Neural-network predictions:

| Compound | Space group | Case | Functional | Formation energy of a close antisite pair [eV] |
|---|---|---|---|---|
| rhombohedral Ta2Nb4Co13C3 | R-3m, rhombohedral | (Co_Ta + Ta_Co) defect complex, charge: 0 | ML-r2SCAN | 1.09 |
| rhombohedral LaYb2N3 | R-3m, rhombohedral | (La_Yb + Yb_La) defect complex, charge: 0 | ML-r2SCAN | 0.56 |
| monoclinic Ag3InP7 | P2_1/m, monoclinic | (Ag_In + In_Ag) defect complex, charge: 0 | ML-r2SCAN | 0.39 |
| tetragonal BaZn2Ga2 | P4/nmm, tetragonal | (Ga_Ba + Ba_Ga) defect complex, charge: 0 | ML-r2SCAN | 3.11 |
| SrZrO3 | Pnma | Zr and Sr on each other's sites, charge: 0 | ML-r2SCAN | 3.70 |
| tetragonal Sr3Ni2B2N3 | I4/mmm, tetragonal | (B_Ni + Ni_B) defect complex, charge: 0 | ML-r2SCAN | 2.84 |
| orthorhombic Mg2ZrO4 | Pnma, orthorhombic | (Mg_Zr + Zr_Mg) defect complex, charge: 0 | ML-r2SCAN | 1.22 |
| Ta5MgB2 | I4/mcm | B and Mg on each other's sites, charge: 0 | ML-r2SCAN | 2.76 |
| orthorhombic ordered SnTe0.5Se0.5 | Pmc2_1, orthorhombic | (Sn_Te + Te_Sn) defect complex, charge: 0 | ML-r2SCAN | 1.59 |
| BaSrBi2RhAu4 | F-43m | Ba and Au on each other's sites, charge: 0 | ML-r2SCAN | 2.58 |
| cubic Mn3InN | Pm-3m, cubic | (Mn_In + In_Mn) defect complex, charge: 0 | ML-r2SCAN | 2.47 |
| rhombohedral Zn2Zr7O16 | R-3, rhombohedral | (Zn_Zr + Zr_Zn) defect complex, charge: 0 | ML-r2SCAN | 0.92 |
| rhombohedral Ba3In(GaO3)3 | R-3, rhombohedral | (Ba_In + In_Ba) defect complex, charge: 0 | ML-r2SCAN | 2.41 |
| tetragonal Cs4TlF5 | I4, tetragonal | (F_Tl + Tl_F) defect complex, charge: 0 | ML-r2SCAN | 2.10 |
| trigonal YV2CuTeO9 | P-31c, trigonal | interchange of one V atom and one Te atom, charge: 0 | ML-r2SCAN+U | 1.38 |
| orthorhombic Co3Al2B2 | Cmmm, orthorhombic | (Al_B + B_Al) defect complex, charge: 0 | ML-r2SCAN | 2.34 |
| monoclinic ScGa2Al6 | C2/m, monoclinic | (Al_Ga + Ga_Al) defect complex, charge: 0 | ML-r2SCAN | 0.02 |
| chalcopyrite MgSiSb2 | - | (Mg_Si + Si_Mg) defect complex, charge: 0 | ML-r2SCAN | 1.12 |
| orthorhombic Ba6AgAs2Rh2Au2 | Cmcm, orthorhombic | (As_Au + Au_As) defect complex, charge: 0 | ML-r2SCAN | 0.43 |
| triclinic Bi(N3)3 | P-1, triclinic | (N_Bi + Bi_N) defect complex, charge: 0 | ML-r2SCAN | 3.35 |
| tetragonal LaCu2Ta2 | I4/mmm, tetragonal | (Cu_Ta + Ta_Cu) defect complex, charge: 0 | ML-r2SCAN | 1.27 |
| orthorhombic Au5In3 | Cmmm, orthorhombic | (Au_In + In_Au) defect complex, charge: 0 | ML-r2SCAN | 0.12 |
| monoclinic YAl7P8 | Cm, monoclinic | (Al_Y + Y_Al) defect complex, charge: 0 | ML-r2SCAN | -0.19 |
| triclinic Cu3Ta2O8 | P-1, triclinic | (Cu_Ta + Ta_Cu) defect complex, charge: 0 | ML-r2SCAN | 2.30 |
| LiNb3O8 | P21/c | Li and Nb on each other's sites, charge: 0 | ML-r2SCAN | 1.42 |
| tetragonal La3Bi3Se2O10 | I-42d, tetragonal | (La_Se + Se_La) defect complex, charge: 0 | ML-r2SCAN+rVV10 | 3.12 |
| cubic Sr2NiWO6 | Fm-3m, cubic | (Ni_W + W_Ni) defect complex, charge: 0 | ML-r2SCAN+U | 3.61 |
| orthorhombic ordered Hg0.25Zn0.75S | Pmn2_1, orthorhombic | (Hg_Zn + Zn_Hg) defect complex, charge: 0 | ML-r2SCAN+rVV10 | 0.07 |
| orthorhombic Sr2AgN | Cmcm, orthorhombic | (Ag_Sr + Sr_Ag) defect complex, charge: 0 | ML-r2SCAN | 2.27 |
| hexagonal Sc2CrFe3 | P6_3/mmc, hexagonal | (Cr_Fe + Fe_Cr) defect complex, charge: 0 | ML-r2SCAN | -0.08 |
| orthorhombic Zr6Al9InN13 | Pbca, orthorhombic | (Al_Zr + Zr_Al) defect complex, charge: 0 | ML-r2SCAN | 1.79 |
| orthorhombic Cs4MgBe2Zn2Te9 | Fmmm, orthorhombic | (Zn_Mg + Mg_Zn) defect complex, charge: 0 | ML-r2SCAN+rVV10 | 0.41 |